crystal; symmetry; method; position of the reflectivity dip [nm]
Ca9Al12Zn10Sn12Ir6; Immm; ML-r²SCAN; 563
Mg3PdCu; C2/m; ML-r²SCAN; 560
ZrBe; Pm-3m; ML-r²SCAN; 500
Y₅BaAs₆; C2/m; ML-r²SCAN+rVV10; 458
Ca₁₆Ir₃Y₄; P4/mmm; ML-r²SCAN; 432
Au₆In₁₄AlMn₈; I4/mmm; ML-r²SCAN; 505
BC3; Imma; ML-r²SCAN+rVV10; 525
SrSb; C2/m; ML-r²SCAN; 521
BiMgSr₂O₆; P3̄m1; ML-r²SCAN; 624
Ga₈LaCa₄; P4mm; ML-r²SCAN; 484
BaY₆P₂Se₃; C2/m; ML-r²SCAN+rVV10; 517
Y₅ZrSn₆Ge₆Pt₈; P3̄1c; ML-r²SCAN; 555
Hg₂Sn₂GaHf₃; P3m1; ML-r²SCAN; 529
Ba₂₁Ru₈C₁₂Bi₇; Fm3̄m; ML-r²SCAN; 500
Sn₄ZnCu₃Sr₂; P4̄m2; ML-r²SCAN; 550
Al₂Sr₄As; I4/mmm; ML-r²SCAN; 478